Machine-learning estimates, not calculations

At the estimated HSE06 level, B replacing a Ti atom next to Ga on the Ti site in rutile TiO2 shows a binding energy of the pair in charge state -2 of 0.07 eV.
At the estimated r2SCAN level, As on C moving with a neighbouring V_C [-2] in SiC (space group P63mc) (4H) shows a long-range migration barrier of 3.71 eV.